ML-r²SCAN predicts that Cs2Ge4O9 in P63/m has an electronic permittivity of 3.12. ML-r²SCAN and r²SCAN+rVV10 gives BaGe7Te8 in R3m an electronic permittivity of 27.0. ML-r²SCAN predicts that SnZn16Ge8Si7N32 in P1 has an electronic permittivity by r2SCAN of 5.20. ML-r²SCAN and PBEsol+U gives ScGdNaKS4 in P-3 an electronic permittivity of 5.57. ML-r²SCAN predicts that MgP8Se in P-1 has an electronic permittivity by r2SCAN of 8.4. ML-HSE predicts that Ca3Sr3O4P2 in P-62m has an electronic permittivity of 4.53. ML-r²SCAN predicts that Ti2Ni3W3O16 in Pc has an electronic permittivity by r2SCAN of 5.87. ML-r²SCAN gives URh2Na2S6 in C2/m an electronic permittivity of 7.88. ML-r²SCANh predicts that Mn4O7 in P-1 has an electronic permittivity of 7.43. ML-HSE gives Na6BrCl5 in C2/m an electronic permittivity of 2.48. ML-r²SCAN and r²SCAN+rVV10 gives Zn3Sr3S4O2 in Pnnm an electronic permittivity of 4.63. ML-r²SCAN predicts that lithium gallate in I-42d has an electronic permittivity of 3.15. ML-r²SCAN predicts that Bi6CO16P2 in C2 has an electronic permittivity of 4.60. ML-HSE predicts that BaSr2Si3O9 in P-1 has an electronic permittivity of 2.72. ML-r²SCAN+U and HSE06 predicts that SrZrP2O8 in C2/m has an electronic permittivity of 2.79. ML-r²SCAN predicts that C15H19NO4S in P21 has an electronic permittivity by r2SCAN of 2.63. ML-HSE gives NbKTe2 in P63/mmc an electronic permittivity of 11.7. ML-HSE gives BeLiSb in P63mc an electronic permittivity of 11.3. ML-HSE predicts that MnCo3Se4 in Cm has an electronic permittivity of 7.15. ML-HSE predicts that GaMg2SbO6 in R3 has an electronic permittivity of 3.52. ML-r²SCAN gives BiAlO3 in P-3c1 an electronic permittivity of 5.00. ML-r²SCAN predicts that Cs2Na3Nb5N10 in R3c has an electronic permittivity of 5.89. ML-r²SCAN predicts that CuAl3NdCaSbO10 in I-4 has an electronic permittivity of 3.96. ML-r²SCAN gives CrAl5Si4O17 in Pnnm an electronic permittivity by r2SCAN of 2.78. ML-r²SCAN predicts that yttrium metaborate in P21/c has an electronic permittivity by r2SCAN of 3.24. ML-r²SCAN+U and HSE06 predicts that AgTlSi2O6 in C2/c has an electronic permittivity of 3.41. ML-r²SCAN gives FeCu2GeS4 in Pc an electronic permittivity of 9.4. ML-HSE gives zirconium tungsten molybdate in P3m1 an electronic permittivity of 3.46. ML-r²SCAN predicts that tin(II) chloride fluoride in Pna21 has an electronic permittivity by r2SCAN of 3.79. ML-HSE gives CrAgSiTe4 in I212121 an electronic permittivity of 11.3. ML-HSE predicts that AlTeO3F in P21/c has an electronic permittivity of 3.39. ML-HSE gives TaIrCa2O6 in C2/m an electronic permittivity of 4.99.